Im-3m Na(110)/R-3c GaBO₃(10-11) contact / ML-r2SCAN+rVV10 with HSE06 band edges (remark: this method failed a lab check) / electron barrier 1.32 eV
amorphous Se64Sc25Ta11 oxide / ML-r2SCAN meta-GGA (remark: a learned potential made the glass) / formation energy -2.13 eV/atom
Ca₂In₄Fe₅Si₃ [No. 11] / ML-r2SCAN meta-GGA / plasma frequency 2.16 eV
cubic Al9InSi4Sb4As6 [P-43m], Pr dopant on an In site, at the chemical potential limit most favorable to the defect / ML-r2SCAN+rVV10 with HSE06 band edges (remark: further charges may be stable) / formation energy with Fermi level in mid gap 2.34 eV
Fm-3m Cu(111)/R-3m RbTbSe₂(0001) interface / ML-r2SCAN+rVV10 (remark: this method failed a lab check) / work of separation 0.35 J/m²
a-SiO₂/a-HfO₂ heterostructure with a ternary oxide interlayer of 50 cation% Al and 50 cation% Sm / ML-r2SCAN meta-GGA (remark: a learned potential made the glass; this method failed a lab check; the HfO2 is largely crystalline) / threshold shift -0.253 V
Ba₂Ru₂O₅ [No. 55] / ML-r2SCAN+U / bulk modulus 131 GPa
6H-SiC(0001) with an YGa₂ overlayer / ML-r2SCAN with HSE06 band edges (remark: this method failed a lab check) / electron barrier 1.04 eV
ScGa2 on GaN(0001) / ML-r2SCAN with HSE06 band edges (remark: this method failed a lab check) / electron barrier 0.72 eV
RhPt₉Al₂ [No. 123] / ML-r2SCAN meta-GGA / shear modulus 86 GPa
MgZn3O4 [Pmn21], Li on Mg's site / ML-DD-RSH-CAM (remark: further charges may be stable) / transition level above valence band (0/-1) 1.82 eV
junction between In₀.₀₆₂₅Al₀.₀₆₂₅Ga₀.₈₇₅N and Mg₀.₃₇₅Zn₀.₆₂₅O on Mg₀.₂₅Zn₀.₇₅O(0001) / ML-HSE06 + SOC (remark: this method failed a lab check) / hole barrier from the first layer into the second 0.32 eV